Properties predicted by machine learning for materials that may not exist (not first-principles results).

1. Mg5Si4As7P in P1: ML-r²SCANh total (electronic + ionic) dielectric constant 10.1
2. Cd0.4375Mg0.5625S0.9375Se0.0625/MgS interface on a (001) AlP substrate: ML-HSE06 + SOC (remark: this method failed a lab check) conduction-band offset (MgS minus Cd0.4375Mg0.5625S0.9375Se0.0625) 0.74 eV
3. AlGa2Cs3Te6 in C2/c, No. 15: ML-r²SCANh ε_∞ 4.90
4. LaTi3O6 in P21/m: ML-DFT-HSE06 ε_∞ 5.46